Machine-learning estimates, not calculations

estimated r²SCAN+rVV10 gives V(110)/ZrSi<sub>2</sub>(001) (remark: this method has passed no lab check, and failed one on pairs that react) an ideal work of separation of 3.86 J m-2.
estimated r²SCAN+rVV10 gives the Rh<sub>2</sub>P(111)/Nb<sub>3</sub>Te(111) interface an ideal work of separation of 3.67 J m-2.
estimated r²SCAN+rVV10 gives the YAg(110)/tetragonal MoO<sub>2</sub>(101) interface an ideal work of separation of 2.99 J m-2.
estimated r²SCAN+rVV10 predicts that the Zn<sub>3</sub>P<sub>2</sub>(001)/CuBr(100) interface has an ideal work of separation of 1.28 J m-2.
estimated r²SCAN+rVV10 predicts that Ni(001)/Ga-terminated Ti<sub>2</sub>GaC(0001) (remark: this method has passed no lab check, and failed one on pairs that react) has an ideal work of separation of 4.39 J m-2.
estimated r²SCAN+rVV10 predicts that the NiSi<sub>2</sub>(111)/NbC(100) interface has an ideal work of separation of 2.12 J m-2.
estimated r²SCAN+rVV10 gives the Ag(110)/PbS(100) interface (remark: this method failed a lab check: work of separation) an ideal work of separation of 1.11 J m-2.
estimated r²SCAN+rVV10 predicts that Fm-3m PtIn2(111) on P-3m1 MgBe2N2(0001) (remark: this method failed a lab check: work of separation) has an ideal work of separation of 0.46 J m-2.
estimated r²SCAN+rVV10 gives the BeTe(110)/Pb<sub>2</sub>ZrTiO<sub>6</sub>(100) [perovskite (110)] interface an ideal work of separation of 1.61 J m-2.
estimated r²SCAN+rVV10 gives Cmcm TiSi2(001) on R-3m RbSmO2(10-11) (remark: this method failed a lab check: work of separation) an ideal work of separation of 0.93 J m-2.
estimated r²SCAN+rVV10 gives the Ag(111)/Pd<sub>3</sub>P<sub>2</sub>S<sub>8</sub>(0001) interface (remark: this method failed a lab check: work of separation) an ideal work of separation of 0.34 J m-2.
estimated r²SCAN+rVV10 gives the TeO<sub>3</sub>(11-20)/Rb<sub>2</sub>PbCl<sub>6</sub>(110) interface an ideal work of separation of 0.42 J m-2.
estimated r²SCAN+rVV10 predicts that P6/mmm YCu5(10-10) on Fm-3m Pb(100) has an ideal work of separation of 1.7 J m-2.
estimated r²SCAN+rVV10 gives the Mg(10-10)/HfH<sub>2</sub>(101) interface an ideal work of separation of 1.75 J m-2.
estimated r²SCAN+rVV10 gives the Tc(0001)/RuIn<sub>3</sub>(101) interface (remark: this method failed a lab check: work of separation) an ideal work of separation of 2.85 J m-2.
estimated r²SCAN+rVV10 gives I4/m Nb5Se4(110) on Im-3m Fe(100) an ideal work of separation of 2.17 J m-2.
estimated r²SCAN+rVV10 predicts that the Hf<sub>5</sub>Si<sub>3</sub>(10-10)/Y<sub>2</sub>O<sub>3</sub>(110) interface (remark: this method failed a lab check: work of separation) has an ideal work of separation of 2.1 J m-2.
estimated r²SCAN+rVV10 predicts that Cd(0001) on NbN(001) (rock salt structure) (remark: this method has passed no lab check, and failed one on pairs that react) has an ideal work of separation of 1.11 J m-2.
estimated r²SCAN+rVV10 gives the HfB<sub>12</sub>(100)/Ho(10-10) interface an ideal work of separation of 4.25 J m-2.
estimated r²SCAN+rVV10 predicts that Mg(0001)/Ta-terminated Ta<sub>2</sub>AlC(0001) (remark: this method has passed no lab check, and failed one on pairs that react) has an ideal work of separation of 3.15 J m-2.
estimated r²SCAN+rVV10 gives P-3m1 CaZn2As2(0001) on R-3c AlF3(01-12) an ideal work of separation of 0.32 J m-2.
estimated r²SCAN+rVV10 gives P63/mmc Ti2AlN(0001) on F-43m GaSb(111)A (remark: this method failed a lab check: work of separation) an ideal work of separation of 3.07 J m-2.
estimated r²SCAN+rVV10 gives P4/mmm CoPt(001) on I41/amd Sn(110) an ideal work of separation of 3.1 J m-2.
estimated r²SCAN+rVV10 predicts that the Ir(110)/TiW(110) [bcc (110)] interface has an ideal work of separation of 6.18 J m-2.